Surrogate-model predictions

4H-SiC (space group P6$_{3}$mc), vacancy-mediated Mn diffusion on the Si sublattice, q = +1 | ML-predicted r2SCAN meta-GGA | migration barrier 5.8 eV
monoclinic ZrO$_{2}$ (space group P2$_{1}$/c), Mo interstitial migration, q = +6 | estimated r2SCAN meta-GGA | migration barrier 2.22 eV